## Ca2ScSbO6 (C2/m)
ML-DFT (r2SCAN) results
estimated dE_g/d ln V: -7.32 eV

## WGeSeS3 (P3m1)
ML-r2SCAN+rVV10 results
estimated dE_g/d ln V: 1.57 eV

## Na4PbF6 (sodium lead fluoride) (R-3c)
ML-DFT (r2SCAN) results
estimated dE_g/d ln V: 0.02 eV

## Ra2CaGa2O6 (radium calcium gallium oxide) (I4/mmm)
ML-DFT (r2SCAN) results
estimated dE_g/d ln V: -4.76 eV

## RuTa3(PO4)6 (R3)
ML-DFT (r2SCAN) results
estimated dE_g/d ln V: -0.43 eV

## BaAl2Ta2O9 (barium aluminum tantalum oxide) (Cmc21)
ML-DFT (r2SCAN) results
estimated dE_g/d ln V: -2.33 eV

## RaSr(SeO3)2 (R-3)
ML-DFT (r2SCAN) results
estimated dE_g/d ln V: 1.07 eV

## AgScSnS4 (silver scandium tin sulfide) (Imma)
ML-DFT (r2SCAN) results
estimated dE_g/d ln V: -0.72 eV

## RbAlSnF6 (rubidium aluminum tin fluoride) (Cm)
ML-r2SCAN+rVV10 results
estimated dE_g/d ln V: 0.30 eV

## SiCH2F3 (P-1)
ML-r2SCAN+rVV10 results
estimated dE_g/d ln V: -1.71 eV

## Y2HfS5 (yttrium hafnium sulfide) (Pnma)
ML-DFT (r2SCAN) results
estimated dE_g/d ln V: 1.43 eV

## molybdomenite (PbSeO3)
ML-DFT (r2SCAN) results
estimated dE_g/d ln V: -0.63 eV